Surrogate-model predictions

Q: What does ML-estimated r2SCAN+rVV10 give for a cubic ScPt(110)/orthorhombic Ti3B4(001) stack?
A: The work of separation is 2.78 J/m².

Q: What does ML-estimated r2SCAN+rVV10 give for Pm-3m Ni3Ge(111) on Fm-3m CaF2(111) (remark: this method failed a lab check: work of separation)?
A: The work of separation is 0.43 J/m².

Q: What does ML-estimated r2SCAN+rVV10 give for Cu3Au(111) on ZrN(110) (rock salt type) (remark: this method has passed no lab check, and failed one on pairs that react)?
A: The work of separation is 2.76 J/m².

Q: What does ML-estimated r2SCAN+rVV10 give for an orthorhombic FeSe2(001)/β-TeO3(0001) stack?
A: The work of separation is 2.33 J/m².

Task: estimate the ML-estimated r2SCAN+rVV10 result for a hexagonal LaGa2(0001)/cubic DyH2(111) stack.
Answer: work of separation 1.79 J/m²

Task: estimate the ML-estimated r2SCAN+rVV10 result for I41/a HfGeO4(001) on Fm-3m RbCl(100).
Answer: work of separation 0.37 J/m²

Task: estimate the ML-estimated r2SCAN+rVV10 result for an orthorhombic HfTe5(010)/fcc Ag(111) stack.
Answer: work of separation 0.66 J/m²

Task: estimate the ML-estimated r2SCAN+rVV10 result for a monoclinic ZrTe3(001)/orthorhombic FeAl6(111) stack.
Answer: work of separation 0.78 J/m²

Task: estimate the ML-estimated r2SCAN+rVV10 result for Ir(001) on ZnTiO3(0001) (ilmenite type) (remark: this method failed a lab check: a work of adhesion's change between two substrates).
Answer: work of separation 1.32 J/m²

Task: estimate the ML-estimated r2SCAN+rVV10 result for an orthorhombic CaAg(010)/rhombohedral RbLuO2(10-14) stack (remark: this method failed a lab check: work of separation).
Answer: work of separation 0.51 J/m²

Task: estimate the ML-estimated r2SCAN+rVV10 result for a β′-TaRu(101)/rutile RuO2(110) stack.
Answer: work of separation 4.65 J/m²

Task: estimate the ML-estimated r2SCAN+rVV10 result for a cubic ZrRh3(110)/tetragonal Co2B(101) stack.
Answer: work of separation 4.64 J/m²

Q: What does ML-estimated r2SCAN+rVV10 give for a cubic PtSn2(111)/AlB2-type ThNi2(10-10) stack?
A: The work of separation is 2.81 J/m².

Q: What does ML-estimated r2SCAN+rVV10 give for a monoclinic La2Si2O7(001)/orthorhombic AlO2H(100) stack?
A: The work of separation is 0.96 J/m².

Q: What does ML-estimated r2SCAN+rVV10 give for a tetragonal Zr9S2(001)/bcc Mo(100) stack?
A: The work of separation is 5.04 J/m².

Task: estimate the ML-estimated r2SCAN+rVV10 result for a hexagonal Be(0001)/orthorhombic P2O5(100) stack (remark: this method failed a lab check: work of separation).
Answer: work of separation 0.38 J/m²

Q: What does ML-estimated r2SCAN+rVV10 give for a cubic Ir(100)/fcc Ac(111) stack?
A: The work of separation is 4.41 J/m².

Q: What does ML-estimated r2SCAN+rVV10 give for a cubic Nb3Ge(100)/C49 ZrSi2(010) stack?
A: The work of separation is 4.52 J/m².

Task: estimate the ML-estimated r2SCAN+rVV10 result for P63/mmc MoS2(0001) on F-43m InP(111)A.
Answer: work of separation 0.31 J/m²

Q: What does ML-estimated r2SCAN+rVV10 give for a hexagonal WS2(0001)/rhombohedral SnSb2Te4(0001) stack?
A: The work of separation is 0.24 J/m².

Task: estimate the ML-estimated r2SCAN+rVV10 result for a MAX-phase Ti2GaN(10-10)/stannite Cu2CdSnTe4(101) stack (remark: this method failed a lab check: work of separation).
Answer: work of separation 1.49 J/m²

Q: What does ML-estimated r2SCAN+rVV10 give for Hf(0001) on BaO(110) (rock salt type) (remark: this method failed a lab check: a work of adhesion's change between two substrates)?
A: The work of separation is 2.11 J/m².

Q: What does ML-estimated r2SCAN+rVV10 give for a trigonal Sc2C(01-11)/tetragonal PtS(110) stack (remark: this method failed a lab check: work of separation)?
A: The work of separation is 3.08 J/m².

Task: estimate the ML-estimated r2SCAN+rVV10 result for a hexagonal Nb4AlC3(0001)/cubic LuRh2(111) stack.
Answer: work of separation 5.29 J/m²